Estimates, from a fitted model

For each compound: ML-estimated thermal conductivity λ [W/(m K)]; ML-estimated linear thermal expansion coefficient [×10⁻⁶ K⁻¹]; ML-estimated Debye temperature [K]
CaPSe2N 2.13, 13, 262
CaAl2GeS6 1.37, 11, 328
Li4Ca3Sb4 2.26, 20, 283
Fe2Ge 9.1, 15, 362
BaLi(BSe2)3 1.14, 17, 174
SnGeTe3 1.22, 14, 151
Fm-3m MgCoS2 3.01, 14, 368
SmZn2Sb2 10.7, 14, 225
CdBiSe3 0.61, 14, 172
TlAl(CrO4)2 3.70, 11, 322